Estimates, from a fitted model

Columns: ML-estimated highest phonon frequency [cm⁻¹]; ML-estimated melting point [K]; ML-estimated formation enthalpy [eV/at.]; ML-estimated volume per atom [Å^3]
LuRuS$_{3}$ is 380, 1559, -1.32, 17.90
Sb$_{5}$BrO$_{7}$ is 690, 936, -1.39, 18.31
Rb$_{6}$CaCr$_{2}$O$_{7}$ is 760, 1275, -2.06, 20.7
As$_{0.1}$P$_{0.9}$ is 490, 861, -0.04, 19.95
Na$_{3}$Fe$_{2}$Sb$_{0.98}$Nb$_{0.02}$O$_{6}$ is 630, 1467, -1.80, 11.28
GaN$_{0.87}$Sb$_{0.13}$ is 680, 1779, -0.52, 13.22
HoTbPd [I4/mmm] is 160, 1367, -0.70, 24.7
LaW0.94Mo0.06N3 is 900, 1914, -1.12, 13.08
Tl$_{2}$PtO$_{5}$ is 670, 1318, -0.76, 12.81
MnCdO$_{3}$ is 660, 1560, -1.68, 10.87
Sr$_{2.2}$Ba$_{0.8}$S$_{2}$Se is 230, 2081, -2.41, 29.6
Ca2CdWO6 is 810, 2029, -2.63, 12.70
Pr3Ga5O12 [Ia-3d] is 750, 1994, -2.86, 12.32
MnAsSe$_{3}$ is 290, 912, -0.42, 23.8
NaNiAs is 270, 1096, -0.41, 18.18
Mg$_{2}$As$_{1.54}$P$_{0.46}$O$_{7}$ is 1100, 1431, -2.35, 11.59
ScAg$_{4}$SbSe$_{2}$S$_{4}$ is 360, 992, -0.57, 22.3
Yb$_{6}$O is 220, 1204, -0.88, 30.2
KCoC2 [P4/mmm] is 1700, 1163, 0.13, 19.21
CaNiO$_{2}$ is 570, 2080, -2.24, 11.53
LiSi$_{3}$Y$_{2}$ is 440, 1703, -0.70, 19.72
BaNaH3 is 870, 986, -0.51, 16.19
Cr$_{0.2}$Re$_{0.8}$O$_{2}$ is 830, 1790, -1.79, 10.55
NaCuSe$_{2}$O$_{8}$ [P2$_{1}$/c] is 970, 740, -1.00, 13.30